Q: What does ML-r²SCAN+rVV10 give for C11H12KNO4 (P-1)?
A: The hole effective mass mp* is 12.1 m_e.

Task: estimate the ML-HSE06 + SOC result for the AlAs1−xSbx (x = 0.875)/GaAs1−xSbx (x = 0.6875) heterojunction grown on GaSb(110) (remark: this method failed a lab check).
Answer: conduction-band offset (second layer minus the first layer) -0.88 eV